Estimated by a model fitted to DFT

cubic BaZrO3 (100) on top of cubic ZrO2 (111) by estimated r²SCAN+rVV10 → work of separation 1.72 J/m²
rhombohedral CaCN2 (01-12) on top of trigonal SrSb2O6 (10-12) by estimated r²SCAN+rVV10 → work of separation 1.03 J/m²
bct In (101) on top of rhombohedral NiS (11-20) by estimated r²SCAN+rVV10 → work of separation 1.19 J/m²
tetragonal FePd (001) on top of tetragonal Sr4As2O (001) by estimated r²SCAN+rVV10 (remark: this method failed a lab check: work of separation) → work of separation 1.72 J/m²
trigonal Sb2Te (0001) on top of monoclinic PbTi3O7 (001) by estimated r²SCAN+rVV10 (remark: this method failed a lab check: work of separation) → work of separation 0.35 J/m²
C2/c CaAl4O7(100) on P212121 BaSiO3(001) by estimated r²SCAN+rVV10 → work of separation 1.17 J/m²
WC-type ZrTe (10-10) on top of cubic BaSnO3 (100) by estimated r²SCAN+rVV10 (remark: this method failed a lab check: work of separation) → work of separation 0.48 J/m²
MgCu2-type HfMo2 (100) on top of layered perovskite Ca3Ti2O7 (100) by estimated r²SCAN+rVV10 (remark: this method failed a lab check: work of separation) → work of separation 2.28 J/m²
P63mc GaN(0001)B on Fm-3m Li2Te(111) by estimated r²SCAN+rVV10 → work of separation 1.4 J/m²
cubic ZrRu (110) on top of cubic Rb2Se (110) by estimated r²SCAN+rVV10 (remark: this method failed a lab check: work of separation) → work of separation 0.99 J/m²
cubic Ba3SnO (110) on top of TiAl3-type NbGa3 (112) by estimated r²SCAN+rVV10 → work of separation 1.09 J/m²
tetragonal WSi2 (101) on top of hexagonal TaSi2 (0001) by estimated r²SCAN+rVV10 → work of separation 3.31 J/m²
orthorhombic BaSiN2 (010) on top of monoclinic Pb2O3 (100) by estimated r²SCAN+rVV10 → work of separation 0.87 J/m²
tetragonal Sm2O2Te (103) on top of cubic SrF2 (110) by estimated r²SCAN+rVV10 → work of separation 0.84 J/m²
I4/mmm In(101) on Fd-3m NdMg2(110) by estimated r²SCAN+rVV10 → work of separation 1.83 J/m²
body-centered cubic Mo (100) on top of tetragonal KAlF4 (001) by estimated r²SCAN+rVV10 (remark: this method failed a lab check: work of separation) → work of separation 0.15 J/m²
L12-ordered CuAu3 (100) on top of cubic Ca3SnO (110) by estimated r²SCAN+rVV10 (remark: this method failed a lab check: work of separation) → work of separation 2.05 J/m²
tetragonal Pb2ZrTiO6 (110) [perovskite (100)] on top of orthorhombic Au2O3 (110) by estimated r²SCAN+rVV10 → work of separation 1.91 J/m²
tetragonal YB4 (001) on top of body-centered cubic Mo (100) by estimated r²SCAN+rVV10 → work of separation 5.39 J/m²
α-V3S (110) on top of rhombohedral SbI3 (0001) by estimated r²SCAN+rVV10 (remark: this method failed a lab check: work of separation) → work of separation 0.95 J/m²
cubic CoAl (110) on top of rhombohedral Ca2PI (10-14) by estimated r²SCAN+rVV10 (remark: this method failed a lab check: work of separation) → work of separation 1.14 J/m²
FeB-type ZrGe (001) on top of hexagonal ScTe (10-13) by estimated r²SCAN+rVV10 → work of separation 1.66 J/m²
α-B6O (10-11) on top of tetragonal NaMgAs (001) by estimated r²SCAN+rVV10 → work of separation 0.85 J/m²
P-6m2 MoP(10-10) on Pnma Ni2Si(100) by estimated r²SCAN+rVV10 → work of separation 3.43 J/m²
P-3m1 TiSe2(0001) on C2/m TaSb2(20-1) by estimated r²SCAN+rVV10 → work of separation 0.44 J/m²
I4/mmm TiAl3(101) on P4/mmm CoPt(100) by estimated r²SCAN+rVV10 → work of separation 4.35 J/m²
Fm-3m ScSe(100) on R-3m As(0001) by estimated r²SCAN+rVV10 → work of separation 0.59 J/m²
tetragonal MnPd (110) on top of hexagonal Nd (0001) by estimated r²SCAN+rVV10 → work of separation 2.57 J/m²
P-6m2 TaN(10-11) on P4/mmm TaRu(110) by estimated r²SCAN+rVV10 → work of separation 4.85 J/m²
CuAu-I-type MnPt (101) on top of hexagonal ScB2 (0001) by estimated r²SCAN+rVV10 → work of separation 4.61 J/m²
cubic Cu3TaSe4 (100) on top of α-SrBr2 (001) by estimated r²SCAN+rVV10 → work of separation 0.42 J/m²
body-centered cubic K (110) on top of cubic MgAu (100) by estimated r²SCAN+rVV10 → work of separation 1.19 J/m²